Estimated by a model fitted to DFT

R-3m Y2C(0001) on Cmcm CaSO4(100) by ML-r2SCAN+rVV10 (remark: this method failed a lab check: work of separation) => work of separation (WoS) 0.83 J m⁻²
Pd (111)/LaMg$_{3}$ (100) stack by ML-r2SCAN+rVV10 => work of separation (WoS) 3.7 J m⁻²
P4/mmm TaRu(101) on Pm-3m PrHg(110) by ML-r2SCAN+rVV10 => work of separation (WoS) 2.82 J m⁻²
Ni (111)/MgPSe$_{3}$ (0001) stack by ML-r2SCAN+rVV10 (remark: this method failed a lab check: work of separation) => work of separation (WoS) 1.42 J m⁻²
Ti$_{3}$SiC$_{2}$ (0001)/Pt$_{2}$Si (100) stack by ML-r2SCAN+rVV10 => work of separation (WoS) 4.69 J m⁻²
YP (100)/VB (010) stack by ML-r2SCAN+rVV10 => work of separation (WoS) 2.44 J m⁻²
Fm-3m Na2O(110) on P21/c Sr2B2O5(001) by ML-r2SCAN+rVV10 => work of separation (WoS) 1.53 J m⁻²
Al (100)/Mo$_{3}$Ge (100) stack by ML-r2SCAN+rVV10 => work of separation (WoS) 3.85 J m⁻²
I-42d CuInS2(110) on Cmcm Sr2Ta2O7(010) by ML-r2SCAN+rVV10 => work of separation (WoS) 0.81 J m⁻²
Pm-3m LaMg(110) on Cmcm HfSi2(021) by ML-r2SCAN+rVV10 => work of separation (WoS) 2.44 J m⁻²
Ti$_{5}$Te$_{4}$ (110)/Sr$_{3}$V$_{2}$O$_{8}$ (01-12) stack by ML-r2SCAN+rVV10 (remark: this method failed a lab check: work of separation) => work of separation (WoS) 0.84 J m⁻²
I41/amd NbBO4(110) on Fd-3m Ge(100) by ML-r2SCAN+rVV10 => work of separation (WoS) 0.81 J m⁻²
Ta$_{3}$AlC$_{2}$ (0001)/TlSe (100) stack by ML-r2SCAN+rVV10 (remark: this method failed a lab check: work of separation) => work of separation (WoS) 2.43 J m⁻²
Cu(111) on LaAlO3(10−14) (rhombohedral perovskite structure) by ML-r2SCAN+rVV10 (remark: this method failed a lab check: a work of adhesion's change between two substrates) => interfacial cleavage energy 1.06 J m⁻²
LaMg$_{3}$ (100)/Al (111) stack by ML-r2SCAN+rVV10 => work of separation (WoS) 1.83 J m⁻²
SrTiN$_{2}$ (001)/GaSb (100) stack by ML-r2SCAN+rVV10 => work of separation (WoS) 0.94 J m⁻²
PaAs (100)/Pd$_{3}$Sn (111) stack by ML-r2SCAN+rVV10 => work of separation (WoS) 2.43 J m⁻²
F-43m GaN(110) on Pnma GdScO3(100) by ML-r2SCAN+rVV10 => work of separation (WoS) 2.01 J m⁻²
Fm-3m RbI(110) on Ima2 Ca2Al2O5(010) by ML-r2SCAN+rVV10 => work of separation (WoS) 0.65 J m⁻²
MgRh$_{2}$O$_{4}$ (111)/MgSiAs$_{2}$ (100) stack by ML-r2SCAN+rVV10 => work of separation (WoS) 2.89 J m⁻²
LaMg$_{3}$ (110)/Nb$_{3}$Ge (110) stack by ML-r2SCAN+rVV10 => work of separation (WoS) 2.83 J m⁻²
F-43m BN(110) on R-3 BaSnF6(01-12) by ML-r2SCAN+rVV10 => work of separation (WoS) 1.31 J m⁻²
P63/mmc AuSn(0001) on Pnma BaCu2Se2(101) by ML-r2SCAN+rVV10 (remark: this method failed a lab check: work of separation) => work of separation (WoS) 1.29 J m⁻²
Y$_{2}$BiO$_{2}$ (101)/PrBr$_{3}$ (10-10) stack by ML-r2SCAN+rVV10 (remark: this method failed a lab check: work of separation) => work of separation (WoS) 0.6 J m⁻²
Ti$_{8}$C$_{5}$ (01-12)/Ag (100) stack by ML-r2SCAN+rVV10 => work of separation (WoS) 2.07 J m⁻²
LaB$_{6}$ (111)/NdZn (111) stack by ML-r2SCAN+rVV10 => work of separation (WoS) 2.18 J m⁻²
Ni$_{3}$S$_{2}$ (10-11)/tetragonal BaTiO$_{3}$ (100) stack by ML-r2SCAN+rVV10 (remark: this method failed a lab check: work of separation) => work of separation (WoS) 1.25 J m⁻²
P-3m1 ZrS2(0001) on Pnma Cd2GeAs4(100) by ML-r2SCAN+rVV10 => work of separation (WoS) 0.4 J m⁻²
RuB$_{2}$ (001)/V$_{3}$B$_{4}$ (001) stack by ML-r2SCAN+rVV10 => work of separation (WoS) 5.18 J m⁻²
VN (100)/Ir$_{2}$P (100) stack by ML-r2SCAN+rVV10 => work of separation (WoS) 3.22 J m⁻²
Ni (111)/TaBO$_{4}$ (100) stack by ML-r2SCAN+rVV10 (remark: this method failed a lab check: work of separation) => work of separation (WoS) 1.34 J m⁻²
TiSi (110)/Sc$_{4}$C$_{3}$ (100) stack by ML-r2SCAN+rVV10 (remark: this method failed a lab check: work of separation) => work of separation (WoS) 2.42 J m⁻²